LiZnN(110)/Gd2O3(110) interface
functional: ML-r²SCAN+rVV10
remark: this method failed a lab check
work of interfacial separation: 1.84 J/m2

junction between β-Ga2O3 and β-AlInxGa1−xO3 (x = 0.25), pseudomorphic on β-Al1.5In0.25Ga0.25O3(−201)
functional: an ML model of a dielectric-dependent hybrid + SOC
remark: this method failed a lab check
ΔE_v (β-Ga2O3 relative to β-AlIn0.25Ga0.75O3): 0.00 eV

CsLi2ScO3 (No. 59), oxygen self-interstitial
functional: ML-hybrid DFT (HSE06)
remark: further charges may be stable
(0/−1) level relative to the valence band maximum: 2.59 eV

TbCoC (P42/mmc)
functional: ML-DFT (PBEsol)
bulk elastic modulus: 148 GPa

junction between SrxPb1−xTiO3 (x = 0.5) and BaSnO3, pseudomorphic on SrTiO3(001)
functional: an ML model of a dielectric-dependent hybrid + SOC
remark: this method failed a lab check
ΔE_c (BaSnO3 relative to Sr0.5Pb0.5TiO3): -0.52 eV

CsAgHfS3 (No. 11)
functional: ML-G0W0 with spin-orbit coupling
predicted band gap: 2.15 eV

ZrTe2(0001)/FeSi(100) interface
functional: ML-r²SCAN+rVV10
remark: this method failed a lab check
work of interfacial separation: 1.12 J/m2

KAg5F8 (P1)
functional: ML-DFT (r2SCAN)
effective mass of a hole (m*_h): 5.7 m_0

GeSb2O4 (R-3m)
functional: ML-r²SCAN+rVV10
average linear thermal expansivity at room temperature: 16.0 10⁻⁶/K

monolayer SnO on ZrSiTe
functional: ML-r²SCAN+rVV10
ideal work of separation (unrelaxed): 0.39 J/m2

Ga8Ag6Pd2O11 (No. 216), (311)-oriented surface
functional: ML-DFT (r2SCAN)
work function φ: 4.98 eV

YTc2Si (Cmcm)
functional: ML-DFT (r2SCAN)
formation energy per atom: -0.55 eV/atom

La3Al3SnO11 (C2/m)
functional: ML-DFT (r2SCAN)
total (electronic + ionic) dielectric constant: 19.0

junction between In0.8125Ga0.1875As0.9375Sb0.0625 and AlxGa1−xSb (x = 0.125), pseudomorphic on GaSb(001)
functional: ML-HSE06 + SOC
remark: this method failed a lab check
ΔE_c (Al0.125Ga0.875Sb relative to In0.8125Ga0.1875As0.9375Sb0.0625): 0.97 eV

Sr3CuNb2O9 (No. 12)
functional: ML-r²SCAN and HSE06
total (electronic + ionic) dielectric constant: 46.3

Sc2In2SeS3 (No. 5), neutral scandium vacancy defect, Sc-rich conditions
functional: ML-r²SCAN+rVV10
defect formation energy: 5.37 eV

Ho3GaO6 (No. 36)
functional: ML-DFT (r2SCAN)
average linear thermal expansivity at room temperature: 8.0 10⁻⁶/K

CoCeF6 (R-3)
functional: ML-r²SCAN+U
remark: without LO-TO splitting
highest Γ-point phonon frequency: 542 cm-1

Rb2PdBr6 (Fm-3m)
functional: ML-r²SCAN+rVV10 and HSE06
total (electronic + ionic) dielectric constant: 6.9

Ag3Co electrode on a-SiO2
functional: ML-DFT (r2SCAN)
remark: a learned potential made the glass
work of separation W_sep without relaxation: 0.18 J/m2

SrAuZnGe2 (No. 119)
functional: ML-DFT (r2SCAN)
bulk elastic modulus: 74 GPa

BaRaSr2Te4 (R-3m)
functional: ML-hybrid DFT (HSE06)
predicted band gap: 2.38 eV

LaNiPtAl (No. 164)
functional: ML-DFT (r2SCAN)
predicted band gap: 0.00 eV

C14H8MnN8 (No. 15)
functional: ML-hybrid DFT (HSE06)
predicted band gap: 3.21 eV